{"compound": "tetragonal Ca₄In₂Te₂S₅", "space_group": "No. 127", "method": "ML-r2SCAN+rVV10 and r2SCAN", "hole–LO-phonon Fröhlich coupling α_h": 2.0}
{"compound": "C30H30N2O16Tm2", "space_group": "P-1", "method": "ML-r²SCAN", "hole–LO-phonon Fröhlich coupling α_h": 8}